Read every value below as a machine-learned estimate of what the stated method would give, not as a calculation or measurement. Some random noise has been added.

Result for the PtGe₂ (CaCl2 type)/Si (110) heterointerface hosting Te substituting for Si (remark: an idealized interface), ML-estimated r2SCAN level, minimum segregation energy (interface minus semiconductor interior, at the most favourable site): about -1.7 eV.
Estimated relaxed separation work for OsO₂ (110) coated with Pd (111), with 6.6e14 S atoms per square centimetre at the boundary (remark: not checked against measurements) (ML-estimated r2SCAN): 1.5 J/m².
The ML-estimated HSE06 functional places the binding energy (positive if they attract) (between neutral defects) for a silver–palladium defect pair (Ag_i–Pd_i) in alpha-alumina at 2.0 eV.
For the binding energy of the complex (isolated defects minus complex) for neutral pair from neutral constituents of the O–Br complex (Oᵢ–Br_Si) in zinc-blende SiGe (F4̄3m, chemically ordered alloy), ML-estimated HSE06 yields about 1.0 eV.
In the ML-estimated r2SCAN description of Nb at an interstitial site sitting between the Y film and the Si (111) surface (remark: an idealized interface), the segregation energy is -1.4 eV.
